Approximate values from a learned model for known or invented materials.

When RbPHS3 (C2/m) is calculated with ML-HSE, the estimated band-gap energy is 3.12 eV. When Pd$_{2}$Sn$_{2}$Sr (P4/nmm) is calculated with ML-r²SCAN, the average linear thermal expansion coefficient at 300 K is 14.6 ppm/°C. When wolframite-type ZnWO$_{4}$ (010) covered by cubic LaSb (100) is calculated with ML-r2SCAN+rVV10 with HSE06 band edges (remark: this method failed a lab check), the n-type SBH is 0.30 eV. When a HfOs/GaN (0001) Schottky contact is calculated with ML-r²SCAN, the interfacial energy σ is 1.71 J m⁻². We ran ML-HSE06 with spin–orbit coupling on the interface of Al$_{0.9375}$Ga$_{0.0625}$As$_{0.3125}$P$_{0.6875}$ with CdMgS (12.5% Cd), strained to Ge (001) (remark: this method failed a lab check) and found that its valence band offset (Al$_{0.9375}$Ga$_{0.0625}$As$_{0.3125}$P$_{0.6875}$ relative to Cd$_{0.125}$Mg$_{0.875}$S) is 1.84 eV. We ran ML-r2SCAN+rVV10 with HSE06 band edges on P42/mbc PdSe(110) on P63/mmc BN(0001) and found that its valence band offset (PdSe relative to BN) is 0.70 eV. When Ru (10$\bar{1}$0)/α-In$_{2}$Se$_{3}$ monolayer (octahedral In down) is calculated with ML-r2SCAN+rVV10 with HSE06 band edges (remark: this method failed a lab check), the n-type SBH is -0.04 eV. We ran ML-r²SCAN on EuRu$_{3}$Sn$_{3}$V (P$\bar{6}$m2) and found that its ΔE$_{f}$ is -0.27 eV per atom. When Al$_{2}$Cu$_{3}$Pt$_{3}$Y$_{6}$ (Cm) is calculated with ML-r²SCAN, the ΔE$_{f}$ is -0.78 eV per atom. When the (103) surface of SrMoO4 (I41/amd) is calculated with ML-r²SCAN, the surface energy per unit area is 0.47 J m⁻². When In$_{2}$MgN$_{4}$Sn (I$\bar{4}$) is calculated with ML-DD-r2SCANH with spin-orbit coupling, the estimated band-gap energy is 1.51 eV. When the (1 1 2) surface of PdPt$_{2}$Si (Cmcm) is calculated with ML-r²SCAN, the fluorine adsorption energy calculated with the r²SCAN functional is -0.72 eV.